Surrogate-model predictions for known or invented materials (not simulated directly).

Formula  Symmetry  Theory  Result
ScSb3O6  Cmc21  ML-r2SCANh  high-frequency dielectric constant 4.50
Dy5Mo2O12  C2  ML-r2SCAN+U and HSE06  high-frequency dielectric constant 4.52
Na7LiLa4Y4Te16  P21  ML-HSE06  high-frequency dielectric constant 6.51
KMg4P3  R-3m  ML-HSE06  high-frequency dielectric constant 6.16
KLi2As  Fm-3m  ML-r2SCAN  electronic dielectric permittivity ε_el (r2SCAN meta-GGA) 5.87
Al2WMoO4Cl8  C2/m  ML-HSE06  high-frequency dielectric constant 3.63
CaTi5O12  P1  ML-r2SCAN+U and HSE06  high-frequency dielectric constant 4.80
KMgB3O6  C2221  ML-HSE06  high-frequency dielectric constant 2.27
CsMoTcO7  Pnnm  ML-HSE06  high-frequency dielectric constant 3.23
K2PuO3  C2/m  ML-r2SCAN+U and HSE06  high-frequency dielectric constant 3.41
V2NiGaF8  P2/m  ML-HSE06  high-frequency dielectric constant 2.56
SnSi2N2  Cmc21  ML-HSE06  high-frequency dielectric constant 6.76
Sr3Ge4C2O15  Cmce  ML-r2SCAN  electronic dielectric permittivity ε_el (r2SCAN meta-GGA) 3.16
Na4V2GeAs6  P-3  ML-r2SCAN and r2SCAN+rVV10  high-frequency dielectric constant 12.6
La4Nd2Cu2HgS12  Pnma  ML-r2SCAN  high-frequency dielectric constant 8.4
Cu6Au10S9O50  Cm  ML-HSE06  high-frequency dielectric constant 4.03
YV2GeO7  Cc  ML-r2SCAN+U and HSE06  high-frequency dielectric constant 4.59
Hf3Cu22Mo7WO41  P212121  ML-r2SCANh  high-frequency dielectric constant 5.02
Nb2VCr4Sb5O17  C2/m  ML-r2SCAN+U and HSE06  high-frequency dielectric constant 5.64
Mg23In(CN2)12  Cm  ML-r2SCAN  electronic dielectric permittivity ε_el (r2SCAN meta-GGA) 4.20
Bi2FeTe4  R-3m  ML-r2SCANh  high-frequency dielectric constant 18.5
Cd2BeO3  P21  ML-r2SCAN  electronic dielectric permittivity ε_el (r2SCAN meta-GGA) 4.61
La3Gd3Ta2O14  P-1  ML-r2SCAN and PBEsol  high-frequency dielectric constant 4.96
ZnWF6  R-3  ML-r2SCAN+U and HSE06  high-frequency dielectric constant 2.37